Estimated by a model fitted to DFT

formula; case; theory; binding energy (positive if they attract) (between neutral defects) [eV]
wurtzite ZnO; interstitial Co atom and the Zn_i defect side by side; estimated HSE06; -0.32